Approximate values from a learned model for real and hypothetical materials (not first-principles results):

PbBr2(001) deposited on hexagonal ZnS(0001)B [4H polytype], fit 2; ML-r²SCAN+rVV10; minimum interfacial distance: 2.47 Å
terbium orthovanadate (TbVO4) (space group I41/a, no. 88), vanadium antisite on the Tb site, optimal growth conditions for forming the defect; ML-r²SCAN with HSE06 band edges (remark: further charges may be stable); E_f(q = +1, EF = E_VBM): -0.47 eV
Mg2Np3GaSi6Ir6 (space group I4/mmm, no. 139); ML-r²SCAN; lowest energy among non-FM spin configurations, referenced to FM: -36 meV per magnetic atom
Ca4Zn2CrWO12 (space group Fm-3m, no. 225); ML-r²SCAN; shear wave velocity: 3.52 km s⁻¹